Task: estimate the ML-r²SCAN+rVV10 result for monolayer BiOI/Ni(100).
Answer: unrelaxed work of separation 0.87 J/m²

Task: estimate the ML-r²SCAN+rVV10 result for monolayer SnSe/Fe(110).
Answer: unrelaxed work of separation 3.10 J/m²

Q: What does ML-r²SCAN+rVV10 give for monolayer PbI2/Ca2N?
A: The unrelaxed work of separation is 2.64 J/m².

Task: estimate the ML-r²SCAN+rVV10 result for monolayer HfS2/Ru(10-11).
Answer: unrelaxed work of separation 1.88 J/m²

Q: What does ML-r²SCAN+rVV10 give for monolayer MoSSe (Se side down)/V(110)?
A: The unrelaxed work of separation is 1.84 J/m².

Task: estimate the ML-r²SCAN+rVV10 result for monolayer PdSe2 on W(110).
Answer: unrelaxed work of separation 4.88 J/m²

Q: What does ML-r²SCAN+rVV10 give for monolayer PtSe2/WSi2(110)?
A: The unrelaxed work of separation is 1.24 J/m².

Task: estimate the ML-r²SCAN+rVV10 result for monolayer α-In2Se3 (octahedral In down)/NiTe2.
Answer: unrelaxed work of separation 0.32 J/m²